crystal & symmetry & theory & square of the maximum thickness-mode electromechanical coupling factor [%] \\
\hline
Rh2Se4Sr & P-6 & ML-r2SCAN+rVV10 and r2SCAN & 0.27 \\
Br2KLiO6 & P-4m2 & ML-r²SCAN & 1.98 \\
Ca3GeO5 & R3m & ML-r²SCAN & 2.04 \\
IrNiO6Sr & P312 & ML-r2SCAN and HSE06 & 0.17 \\
BaH6IrK & F-43m & ML-r²SCAN & 2.46 \\
HHgO4V & P1 & ML-r²SCAN & 3.54 \\
O6ScSnY2 & R3 & ML-r2SCAN+U and HSE06 & 6.50 \\
Y4Zr3O12 & P1 & ML-r²SCAN & 1.54 \\
MnP3RbS6 & P31c & ML-r2SCAN and PBEsol+U & 0.64 \\
Ba2Mg4In12PtO26 & P-6 & ML-r²SCAN & 0.37 \\
Al2As4Ga2MnSe & R3m & ML-r2SCAN+rVV10 and r2SCAN & 0.08 \\
Al2K2O10Si3 & Fdd2 & ML-r²SCAN & 7.72 \\
AsFeO7Sr3 & I4mm & ML-r2SCAN+U and HSE06 & 9.92 \\
C2FrLaO6 & Pmc21 & ML-r²SCAN & 0.06 \\
As2Mg7Te6Zn2 & P-4m2 & ML-r²SCAN & 0.14 \\
GeTe2 & Fdd2 & ML-r2SCAN+rVV10 and r2SCAN & 0.32 \\
AgSc3Se7Si & P63 & ML-r2SCAN+rVV10 and r2SCAN & 10.71 \\
CaSi4O9 & P4 & ML-r2SCAN and HSE06 & 0.27 \\
LaVZn2Sb3N7 & I-42m & ML-r²SCAN & 1.41 \\
BaCuF6Sr & C2 & ML-r2SCAN+U and HSE06 & 1.63 \\
Cs2B2Si3O10 & C2221 & ML-r²SCAN & 0.04 \\
F6MnSnSr & P312 & ML-r²SCAN & 2.65 \\
AlPSeZn & R3m & ML-r²SCAN & 0.11 \\
B4La3O8Sc2 & R3 & ML-r²SCAN & 0.73 \\